Predictions of a model fitted to DFT for real and hypothetical materials.

Calculations on Ca3TaSi2Al3O14 in P321 with ML-r²SCAN yield a G of 52 GPa.